crystal & method & remark & energy of formation [eV atom⁻¹] \\
\hline
amorphous P68Ta18Si14 oxide & ML-r2SCAN+rVV10 & a learned potential made the glass & -2.47 \\
amorphous Co47Sc33N20 at 3.075 g/cm³ & ML-r2SCAN+rVV10 & a learned potential made the glass & -0.31 \\
amorphous Fe91Y9 oxide & ML-r2SCAN+rVV10 & a learned potential made the glass & -2.20 \\
amorphous Zr38Au39Mo23 & ML-r²SCAN & a learned potential made the glass & -0.21 \\
Ni67Ti19Si14 metallic glass & ML-r²SCAN & a learned potential made the glass & -0.38 \\
a-Nb0.82P0.18O0.747N1.169 & ML-r2SCAN+rVV10 & a learned potential made the glass & -1.73 \\
amorphous 50B2O3·50Al2O3 & ML-r2SCAN+rVV10 & a learned potential made the glass & -2.85 \\
amorphous Si44P28Na21Al7 oxide & ML-r2SCAN+rVV10 & a learned potential made the glass & -2.73 \\